Estimates, from a fitted model

Each compound, then its ML-estimated highest phonon frequency [THz]
CuCsN2 | 46.5
InAl3B3.7N0.3O12 | 43.6
AuInTm | 5.38
Ba2AgGe3 | 6.68
VMgSi2S7 | 18.9
Mn0.98Lu0.02O2H2 | 106
MnLi2As2H2O8F2 | 54.3
V2Sr2BaO8 | 26.9